crystal  symmetry  theory  ħω_p [eV]
La$_2$Ni$_4$P$_3$  No. 119  ML-r2SCAN  2.5
La$_5$YHf$_5$Si  No. 88  ML-r2SCAN  2.1